RbAg2Se2 (space group P4/mmm)
functional: ML-DFT (r2SCAN)
stiffness coefficient c66: 10 GPa

NiSi2Sb (space group P3m1)
functional: ML-r2SCAN+rVV10
imaginary part of the dielectric function at 633 nm: 20

Rb₂Y₂ZrSi₂S₁₂ (space group C2/m)
functional: ML-r2SCAN+rVV10
hole effective mass along [001]: 5 m_0

Dy₇AlCu₁₄F₄₃ (space group C2/m)
functional: ML-DFT (r2SCAN)
widest phononic band gap: 30 cm^-1

V₃Si(111) [Pm3̄n]/InGaZnO₄(112̄0) [R3m]
functional: ML-r2SCAN+rVV10 with HSE06 band edges
remark: this method failed a lab check
p-type Schottky barrier: 3.0 eV

MgNbPdPt (space group Fd3̄m)
functional: ML-DFT (r2SCAN)
imaginary part of the dielectric function at 633 nm: 17

Tm2Zr2ZnGa5Ir (space group I-4)
functional: ML-DFT (r2SCAN)
interband ε_2 at 5 eV: 10

CuUO₄ (space group Cmmm)
functional: ML-r2SCAN+U
zero-point vibrational energy: 59 meV atom⁻¹